# Properties predicted by machine learning for real and hypothetical materials (not simulated directly)

## I-42d ZnGeP2(110)/P6_3mc AlN(10-10), coincidence cell 2
ML-r²SCAN+rVV10 results
remark: this method failed a lab check
W_sep: 1.56 J m⁻²

## Fd-3m PrMg2(111)/I4/mcm W2B(001)
ML-r²SCAN+rVV10 results
remark: this method failed a lab check
W_sep: 3.22 J m⁻²

## F-43m ZnTe(100)/Fm-3m Rb2O(110)
ML-r²SCAN+rVV10 results
remark: this method failed a lab check
W_sep: 1.05 J m⁻²

## Fd-3m YIr2(111)/I4/mmm La2O2Te(103), coincidence cell 4
ML-r²SCAN+rVV10 results
remark: this method failed a lab check
W_sep: 1.67 J m⁻²

## Ibam SiSe2(110) on R-3 MgPdF6(21-3-2)
ML-r²SCAN+rVV10 results
remark: this method failed a lab check
W_sep: 0.27 J m⁻²

## P-62m CaP(10-10) on C2/c Y2SiO5(20-1), fit 2
ML-r²SCAN+rVV10 results
remark: this method failed a lab check
W_sep: 1.47 J m⁻²

## P6/mmm YCu5(11-21)/P-3m1 SrMg2As2(0001), coincidence cell 2
ML-r²SCAN+rVV10 results
remark: this method failed a lab check
W_sep: 1.52 J m⁻²

## P6/mmm ThIr5(0001)/R-3m La2GeI2(0001)
ML-r²SCAN+rVV10 results
remark: this method failed a lab check
W_sep: 0.96 J m⁻²

## Im-3m Na(100)/Pc Ag2ZnSiO4(010)
ML-r²SCAN+rVV10 results
remark: this method failed a lab check
W_sep: 1.66 J m⁻²

## P-3m1 BaMg2Bi2(0001) on R-3c Al2O3(01-12)
ML-r²SCAN+rVV10 results
remark: this method failed a lab check
W_sep: 1.02 J m⁻²

## P2_1/m TiS3(10-1)/Pnma YF3(111)
ML-r²SCAN+rVV10 results
remark: this method failed a lab check
W_sep: 0.41 J m⁻²

## R-3m RbErO2(0001)/F-43m InP(110)
ML-r²SCAN+rVV10 results
remark: this method failed a lab check
W_sep: 0.28 J m⁻²

## P6/mmm BaAg5(11-21)/I-42d CdSnAs2(110)
ML-r²SCAN+rVV10 results
remark: this method failed a lab check
W_sep: 1.29 J m⁻²

## Pm-3m BaNbO3(100) on F-43m InP(110)
ML-r²SCAN+rVV10 results
remark: this method failed a lab check
W_sep: 1.01 J m⁻²

## Fd-3m YPt2(111) on Ibam SiSe2(010)
ML-r²SCAN+rVV10 results
remark: this method failed a lab check
W_sep: 1.73 J m⁻²

## Im-3m Fe(110) on Pca21 ZrO2(210)
ML-r²SCAN+rVV10 results
remark: this method failed a lab check
W_sep: 1.71 J m⁻²